We used a machine-learned model to estimate what the named method would give for every value below; these are not calculations or measurements. Some random noise has been added.

Evaluating the relaxed work of separation (cost per unit area of detaching the film, with the impurity on the more favourable face) for a layer of Rh(111) on a substrate of KBr(001) (rock salt structure) with 4.1e14 atoms/cm² of O sandwiched between them (remark: this method failed a lab check: a work of adhesion's change between two substrates) with ML-estimated r2SCAN+rVV10 gives 0.6 J/m2.
This section concerns a layer of Ir(111) on a substrate of Pd2Si(0001) (Fe2P structure) with 6.5e14 atoms/cm² of C sandwiched between them (remark: not checked against measurements), whose work of adhesion (energy per area to part the interface into relaxed surfaces, leaving the impurity where the energy is lower) in ML-estimated r2SCAN is 2.4 J/m2.
The entry for interstitial Ta directly beside a substitutional Te atom in silicon (remark: all defects neutral) records the ML-estimated HSE06 binding energy as 0.20 eV.
Within the ML-estimated HSE06 approximation, the binding energy of the added interstitial for a dopant-vacancy complex of composition AlV in Si (Fd-3m) after capturing Co at an interstitial site (remark: all defects neutral) takes the value about 3.2 eV.
ML-estimated HSE06 | one Cr atom in an interstitial position with a vacant O site as its nearest neighbour in ZrO2 (P21/c) | binding energy (separated minus paired, all defects neutral) | 1.4 eV
The short answer is that the ML-estimated HSE06 association energy (energy released on pairing, with all species neutral) for one Pd atom in an interstitial position and Zn occupying one Ge site in adjacent positions in the Ge lattice is about 1.29 eV.
Method: ML-estimated r2SCAN+rVV10; property: work of separation (relaxed separated slabs minus the joined interface, per unit area, with the impurity on its preferred side); structure: the interface between Cu(001) and rock salt-type ZrN(001) containing H impurities at 8.4e14 cm⁻² (remark: this method has passed no lab check, and failed one on pairs that react); value: about 1.91 J/m2.
For interstitial O with Ti at a site normally held by Be as its nearest neighbour in BeO (P63mc) (remark: all defects neutral), we find the ML-estimated HSE06 pairwise binding energy to be 4.74 eV.
For the Au(111)/SrF2(111) (fluorite structure) junction incorporating 8.9 Cl atoms per square nanometre (remark: not checked against measurements), the ML-estimated r2SCAN relaxed separation work (lower of the values for leaving the impurity on the film or on the substrate) is 0.2 J/m².
In the case of the complex formed when an interstitial S atom joins a vacancy whose nearest neighbours include three Te in germanium, the trapping energy (energy released when the neutral cluster binds one more neutral interstitial) from ML-estimated HSE06 is 1.41 eV.
If you need the pair binding energy (energy of the isolated neutral defects minus that of the neutral pair) for SiGe, ordered as zinc blende (the real alloy is random) with Ag occupying one Ge site sitting right next to Re occupying one Si site, ML-estimated HSE06 gives 1.0 eV.
For interstitial Pt held at a vacancy whose nearest neighbours include four Mg in silicon, the interstitial binding energy (relative to the existing neutral cluster and a distant neutral interstitial, positive if bound) at the ML-estimated HSE06 level of theory is 2.78 eV.
The value we adopt for the ML-estimated HSE06 binding energy (separated minus paired, all defects neutral) of substitutional Pd on the Ge site as a nearest neighbour of the Zr-on-Ge substitution in SiGe (F-43m) is about 0.7 eV.
Evaluating the segregation energy (dopant energy at the best interface site minus that inside the semiconductor) for TaSn2 on SiGe(001) with a substitutional N atom at the interface (remark: an idealized interface) with ML-estimated r2SCAN gives -1.6 eV.
System: the In3SeV complex in Si (remark: all defects neutral); functional: ML-estimated HSE06; total binding energy: 7.51 eV.
Q: What is the ML-estimated r2SCAN solute segregation energy (energy with the dopant at its preferred interface site less that with it in the semiconductor) for interstitial Li at an interface site in the Nb/SiGe(110) stack (remark: an idealized interface)? A: -1.02 eV.
